Rough figures, taken from calculations and perturbed at random.

For the OsB2/GaAs(110) interface (remark: this method failed its lab check), the p-type Schottky barrier at the approximate r2SCAN with HSE06 band edges level of theory is about 0.19 eV.
With approximate r2SCAN+rVV10 with HSE06 band edges, the p-type Schottky barrier for LaCuOS(102) (P4/nmm) covered by ScAl3(110) (Pm-3m) (remark: this method failed a lab check: a barrier's change between two metals on one substrate) is 2.0 eV.
According to approximate r2SCAN+rVV10 with HSE06 band edges, the p-type Schottky barrier for ZnTe(110) (F-43m) covered by Ta3B2(100) (P4/mbm) (remark: this method failed a lab check: a barrier's change between two metals on one substrate) equals about 2.00 eV.
System: the TiAl/Cd2SeTe(110) interface (remark: this method failed a lab check: a barrier's change between two contacts on one III–V crystal; this method failed a lab check: a barrier's change between two nitrides or other such compounds on Si or Ge); functional: approximate r2SCAN with HSE06 band edges; p-type Schottky barrier: 1.49 eV.
For the Sb/AlSb(110) interface (remark: this method failed a lab check: a barrier's change between two contacts on one III–V crystal; this method failed a lab check: a barrier's change between two nitrides or other such compounds on Si or Ge), we find the approximate r2SCAN with HSE06 band edges p-type Schottky barrier to be 0.69 eV.
If you need the p-type Schottky barrier for BaMg2P2(0001) (P-3m1) covered by Hf2Te(001) (C2/m) (remark: this method failed a lab check: a barrier's change between two metals on one substrate), approximate r2SCAN+rVV10 with HSE06 band edges gives 1.0 eV.
The approximate r2SCAN+rVV10 with HSE06 band edges value of the p-type Schottky barrier for Zr3GeO8(103) (I-42m) covered by TiSi2(111) (Fddd) (remark: this method failed a lab check: a barrier's change between two metals on one substrate) is 4.1 eV.
The approximate r2SCAN+rVV10 with HSE06 band edges data give the p-type Schottky barrier for Ta3N5(110) (Cmcm) covered by NbIr(101) (P4/mmm) (remark: this method failed a lab check: a barrier's change between two metals on one substrate) as about 1.4 eV.
Approximate r2SCAN+rVV10 with HSE06 band edges puts the p-type Schottky barrier for R-3m As(0001) on P-4m2 HgCdTe2(001) [zincblende (100)] (remark: this method failed a lab check: a barrier's change between two metals on one substrate) at 0.30 eV.
